Predictions of a model fitted to DFT for possibly hypothetical materials:

We ran ML-r2SCAN with HSE06 band edges on Hf<sub>5</sub>Si<sub>3</sub> in contact with Si(001), with P segregation (remark: this method failed a lab check) and found that its barrier height Φ<sub>Bn</sub> is 0.29 eV.